Within ML-HSE06 + spin-orbit coupling, Hg0.3125Mg0.6875S0.75Se0.1875Te0.0625/InP on InP(001) (remark: this method failed a lab check) is found to have an electron barrier from the first layer into the second of -0.01 eV.

the Si0.25Ge0.75/Si0.8125Ge0.1875 heterojunction on a (001) Si0.75Ge0.25 substrate was studied in ML-HSE06 + spin-orbit coupling (remark: this method failed a lab check), where its electron barrier from the first layer into the second equals -0.28 eV.

the Al0.4375Ga0.5625As0.375P0.625/GaAs heterojunction on a (001) GaAs0.625P0.375 substrate was studied in ML-HSE06 + spin-orbit coupling (remark: this method failed a lab check), where its electron barrier from the first layer into the second equals -0.03 eV.

the In0.5Ga0.5As/In0.5Al0.5As0.0625P0.9375 heterojunction on a (110) Ge0.875Sn0.125 substrate was studied in ML-HSE06 + spin-orbit coupling (remark: this method failed a lab check), where its electron barrier from the first layer into the second equals 0.61 eV.

In0.875Al0.125As/In0.375Al0.625As0.4375Sb0.5625 on AlSb(001) was studied in ML-HSE06 + spin-orbit coupling (remark: this method failed a lab check), where its electron barrier from the first layer into the second equals 0.89 eV.

the Al0.9375Ga0.0625As0.375Sb0.625/In0.3125Ga0.6875Sb heterojunction on a (001) InP substrate was studied in ML-HSE06 + spin-orbit coupling (remark: this method failed a lab check), where its electron barrier from the first layer into the second equals -0.19 eV.

Within ML-HSE06 + spin-orbit coupling, AlAs/In0.4375Al0.4375Ga0.125P on GaAs(110) (remark: this method failed a lab check) is found to have an electron barrier from the first layer into the second of 0.06 eV.

Within ML-HSE06 + spin-orbit coupling, the In0.375Ga0.625As0.0625Sb0.9375/AlAs0.125Sb0.875 heterojunction on a (001) GaSb substrate (remark: this method failed a lab check) is found to have an electron barrier from the first layer into the second of 0.61 eV.

Within ML-HSE06 + spin-orbit coupling, the In0.5Ga0.5Sb/GaP0.375Sb0.625 heterojunction on a (001) GaSb substrate (remark: this method failed a lab check) is found to have an electron barrier from the first layer into the second of -0.11 eV.

Si0.71875Ge0.25Sn0.03125/Si0.8125Ge0.1875 on Ge(110) was studied in ML-HSE06 + spin-orbit coupling (remark: this method failed a lab check), where its electron barrier from the first layer into the second equals -0.09 eV.

the GaP/AlAs0.625Sb0.375 heterojunction on a (001) Si0.59375Ge0.40625 substrate was studied in ML-HSE06 + spin-orbit coupling (remark: this method failed a lab check), where its electron barrier from the first layer into the second equals -0.13 eV.

Within ML-HSE06 + spin-orbit coupling, the ZnS0.4375Te0.5625/In0.0625Ga0.9375As heterojunction on a (110) Ge substrate (remark: this method failed a lab check) is found to have an electron barrier from the first layer into the second of -0.51 eV.

Within ML-HSE06 + spin-orbit coupling, the GaAs/In0.3125Ga0.6875As0.3125P0.6875 heterojunction on a (001) GaAs substrate (remark: this method failed a lab check) is found to have an electron barrier from the first layer into the second of 0.10 eV.

MgSe/In0.125Ga0.875P on Ge(110) was studied in ML-HSE06 + spin-orbit coupling (remark: this method failed a lab check), where its electron barrier from the first layer into the second equals -0.23 eV.

Within ML-HSE06 + spin-orbit coupling, the ZnS0.625Te0.375/ZnS0.4375Se0.5625 heterojunction on a (001) ZnSe substrate (remark: this method failed a lab check) is found to have an electron barrier from the first layer into the second of -0.08 eV.

Within ML-HSE06 + spin-orbit coupling, the ZnS0.4375Se0.5625/Ge heterojunction on a (001) Si0.5Ge0.5 substrate (remark: this method failed a lab check) is found to have an electron barrier from the first layer into the second of -0.04 eV.